Rough figures, taken from calculations and perturbed at random.

The value we adopt for the approximate r2SCAN meta-GGA vacancy formation energy of Cu migration by the vacancy mechanism in Rh (Fm-3m, fcc, on Rh's site, paired with a vacancy of Rh) is about 1.82 eV.
In approximate HSE06 hybrid DFT, the partition energy (inside Si less inside Si0.75Ge0.25) associated with Sn_Ge or Sn_Si at the interface between Si and the Si₀.₇₅Ge₀.₂₅(001) substrate (1.66×10¹⁴ per cm²) (remark: the alloy is an ordered stand-in) is about 0.13 eV.
When In₀.₅Ga₀.₅As/Al₀.₅₆₂₅Ga₀.₄₃₇₅As₀.₆₂₅Sb₀.₃₇₅ (substrate: In₀.₅Ga₀.₅As(001)) is treated with approximate HSE06+SOC, the hole barrier from the first layer into the second is -0.3 eV.
For Mg in place of Ga or In at the interface of In0.5Ga0.5As on InP(001) (1.43×10¹⁴ per cm²), the energy relative to the main interface site (in place of In, in the interior of In0.5Ga0.5As) expected from approximate r2SCAN meta-GGA is about 0.00 eV.
Using approximate r2SCAN meta-GGA, we find that the segregation energy at the deepest site for W alloyed with Ru (T = 700 K) is about -1.9 eV.
With approximate r2SCAN with HSE06 band edges, the hole barrier for the WRh₃/4H-SiC(0001) interface (remark: this method failed its lab check) is about 1.65 eV.
Question: For Pt alloyed with Re (T = 500 K), what is the free energy of segregation to grain boundaries in approximate r2SCAN meta-GGA? Answer: -0.2 eV.
Modelling Al alloyed with Tc (T = 450 K) with approximate r2SCAN meta-GGA, one finds that the segregation energy at the deepest site is -0.34 eV.
Using approximate HSE06 hybrid DFT, we find that the binding energy (positive if they attract) (between neutral defects) for Mo on In's site next to Si on In's site in bixbyite In2O3 (Ia-3) is about -0.22 eV.
The short answer is that the approximate HSE06 hybrid DFT binding energy (positive if they attract) (between neutral defects) for a substitutional tin impurity at the gallium site neighboring a substitutional boron impurity at the gallium site (SnGa–BGa) in GaAs (gallium monoarsenide) is -0.31 eV.
The table lists the approximate r2SCAN meta-GGA unrelaxed work of separation for Hf3Pd on amorphous SiO2 (remark: a learned potential made the glass) as 2.9 J/m².
For the upper bound on the migration barrier (within the (0 1 0) plane) for Hfᵢ diffusion in ZrO₂ (zirconium(IV) oxide) (P2₁/c, monoclinic, +4 charge state), the approximate r2SCAN meta-GGA value is about 2.31 eV.
The entry for the gallium vacancy neighboring a substitutional fluorine impurity at the nitrogen site (VGa–FN) in GaN (gallium mononitride) records the approximate r2SCAN meta-GGA transition level above valence band (+1/0) as about 1.3 eV.
